Estimated by a model fitted to DFT

formula & case & method & E_bind (neutral defects, energy released on pairing) [eV] \\
\hline
GaN & (As_{N}–Sb_{Ga}) defect complex & surrogate HSE06 & 0.01 \\